monoclinic As1 Ga1 Si1 [No. 4]
functional: ML-r²SCAN+rVV10 and r²SCAN
hydrostatic piezoelectric strain coefficient (magnitude): 0.28 pC/N

tetragonal Ga2 Mg1 Se4 [No. 111]
functional: ML-r²SCAN and PBEsol+U
hydrostatic piezoelectric strain coefficient (magnitude): 0.00 pC/N

tetragonal ordered MnSe0.25S0.75 [No. 115]
functional: ML-r2SCAN meta-GGA
hydrostatic piezoelectric strain coefficient (magnitude): 0.11 pC/N

CoVO4 [I-4]
functional: ML-r2SCAN meta-GGA
hydrostatic piezoelectric strain coefficient (magnitude): 0.62 pC/N

ScHfV2O6 [P1]
functional: ML-r²SCAN+U and HSE06
hydrostatic piezoelectric strain coefficient (magnitude): 3.05 pC/N

orthorhombic B2 K1 Nb1 O6 [No. 31]
functional: ML-r2SCAN meta-GGA
hydrostatic piezoelectric strain coefficient (magnitude): 2.65 pC/N

tetragonal C1 Hf1 O4 [No. 109]
functional: ML-PBEsol+U
hydrostatic piezoelectric strain coefficient (magnitude): 0.40 pC/N

orthorhombic Ag2 Mn1 S4 Si1 [No. 31]
functional: ML-r²SCAN and PBEsol+U
hydrostatic piezoelectric strain coefficient (magnitude): 0.58 pC/N

HfThO4 [P21212]
functional: ML-r2SCAN meta-GGA
hydrostatic piezoelectric strain coefficient (magnitude): 0.07 pC/N

triclinic O4 Sn1 Ti1 [No. 1]
functional: ML-r2SCAN meta-GGA
hydrostatic piezoelectric strain coefficient (magnitude): 3.45 pC/N

orthorhombic Ge1 S2 [No. 43]
functional: ML-r²SCAN+rVV10 and r²SCAN
hydrostatic piezoelectric strain coefficient (magnitude): 1.38 pC/N

FrErSc2SiS8 [P-6c2]
functional: ML-r²SCAN+rVV10 and r²SCAN
hydrostatic piezoelectric strain coefficient (magnitude): 0.73 pC/N

trigonal Cd1 O4 Se1 [No. 144]
functional: ML-r2SCAN meta-GGA
hydrostatic piezoelectric strain coefficient (magnitude): 4.55 pC/N

tetragonal Ag1 Cu2 F8 Lu1 [No. 97]
functional: ML-r²SCAN and HSE06
hydrostatic piezoelectric strain coefficient (magnitude): 0.01 pC/N

trigonal Ba3 Ge5 O14 Zn1 [No. 150]
functional: ML-r2SCAN meta-GGA
hydrostatic piezoelectric strain coefficient (magnitude): 0.02 pC/N

tetragonal Al1 O8 V2 Y1 [No. 119]
functional: ML-r2SCAN meta-GGA
hydrostatic piezoelectric strain coefficient (magnitude): 0.03 pC/N